Estimates from a network trained on simulations:

[ML-r2SCAN+rVV10] monolayer MoS2 on W(111): unrelaxed separation energy per unit area = 2.20 J/m2
[ML-r2SCAN+U] CoBiO3 (R3c), (11-20) surface: ionization potential (IP) = 6.04 eV